{"compound": "Ga2Hf6O13", "space_group": "C2/m", "method": "ML-DD-r2SCANH with spin-orbit coupling", "predicted band gap [eV]": 3.72}
{"compound": "Be₂Al₃ZnIn₃Se₁₂", "space_group": "C2", "method": "ML-HSE06", "predicted band gap [eV]": 2.52}
{"compound": "rubidium cadmium aluminum phosphide RbCdAlP₂", "space_group": "R3", "method": "ML-HSE06", "predicted band gap [eV]": 1.93}
{"compound": "Mn3SiSe2F6", "space_group": "C2", "method": "ML-HSE06", "predicted band gap [eV]": 3.42}
{"compound": "barium iron oxide Ba₃Fe₂O₆", "space_group": "R3̄c", "method": "ML-HSE06", "predicted band gap [eV]": 3.71}
{"compound": "gallium titanium nitride GaTi₃N₂", "space_group": "P6₃/mmc", "method": "ML-HSE06", "predicted band gap [eV]": 0.00}
{"compound": "lithium cadmium phosphide LiCdP", "space_group": "F4̄3m", "method": "ML-DD-r2SCANH with spin-orbit coupling", "predicted band gap [eV]": 1.49}
{"compound": "calcium tin telluride CaSn₃Te₄", "space_group": "I4̄3m", "method": "ML-G0W0 with spin-orbit coupling", "predicted band gap [eV]": 0.80}
{"compound": "Rb₄AlBiTeO₈", "space_group": "I4", "method": "ML-evGW0", "predicted band gap [eV]": 4.46}
{"compound": "K₆PbMgIn₄S₁₂", "space_group": "P2/m", "method": "ML-GW (G0W0 from r2SCAN)", "predicted band gap [eV]": 1.95}
{"compound": "Mg2Ga2PN5", "space_group": "Cc", "method": "ML-HSE06", "predicted band gap [eV]": 3.96}
{"compound": "BaSrZr2S2O4", "space_group": "C2/c", "method": "ML-HSE06", "predicted band gap [eV]": 3.30}
{"compound": "C10H12Co2N2O10", "space_group": "P21/c", "method": "ML-HSE06", "predicted band gap [eV]": 3.77}
{"compound": "lead zinc bismuth oxide PbZnBi₂O₅", "space_group": "P2₁/c", "method": "ML-DD-r2SCANH with spin-orbit coupling", "predicted band gap [eV]": 3.48}
{"compound": "chromium tin oxide CrSn₂O₅", "space_group": "P1̄", "method": "ML-HSE06", "predicted band gap [eV]": 1.02}
{"compound": "praseodymium zirconium chloride PrZrCl₇", "space_group": "P2₁/c", "method": "ML-HSE06", "remark": "4f levels left out", "predicted band gap [eV]": 4.68}